ML estimates for real and hypothetical materials (not calculations):

Calculations on a-Ge–Sb–Se (20 at.% Ge, 58 at.% Sb and 22 at.% Se) with ML-r2SCAN with HSE06's shift (remark: a learned potential made the glass; this method failed a lab check) yield a predicted Tauc gap of 0.3 eV.
Calculations on amorphous Ir82Bi18 oxynitride with 54% N with ML-r2SCAN with HSE06's shift (remark: a learned potential made the glass; this method failed a lab check) yield a predicted Tauc gap of 2.5 eV.
Calculations on a-Ge–Si–Se (7 at.% Ge, 27 at.% Si and 66 at.% Se) with ML-r2SCAN with HSE06's shift (remark: a learned potential made the glass; this method failed a lab check) yield a predicted Tauc gap of 2.1 eV.
Calculations on amorphous As33Si19Se48 with ML-r2SCAN with HSE06's shift (remark: a learned potential made the glass; this method failed a lab check) yield a predicted Tauc gap of 1.8 eV.
With ML-r2SCAN with HSE06's shift, we obtain for a-Hf-Zr-La-Al-O-N (cation ratio Hf:Zr:La:Al = 60:18:14:8, N/(N+O) = 0.06) (remark: a learned potential made the glass; this method failed a lab check) a predicted Tauc gap of 4.5 eV.
Calculations on a-Zr-Ti-O-N (cation ratio Zr:Ti = 91:9, N/(N+O) = 0.5) with ML-r2SCAN with HSE06's shift (remark: a learned potential made the glass; this method failed a lab check) yield a predicted Tauc gap of 2.9 eV.
With ML-r2SCAN with HSE06's shift, we obtain for a-Ag–Ge–Sb (37 at.% Ag, 44 at.% Ge and 19 at.% Sb) (remark: a learned potential made the glass; this method failed a lab check) a predicted Tauc gap of 0.4 eV.
With ML-r2SCAN with HSE06's shift, we obtain for a-Ga–Ge–Te–Se (10 at.% Ga, 29 at.% Ge, 34 at.% Te and 27 at.% Se) (remark: a learned potential made the glass; this method failed a lab check) a predicted Tauc gap of 0.8 eV.